# Properties predicted by machine learning for known or invented materials

[ML-HSE06] ZnMnPN3 (Cc): predicted bandgap energy = 3.5 eV
[ML-HSE06] Ca2PbY2O4(BO3)2 (P21/c): predicted bandgap energy = 3.6 eV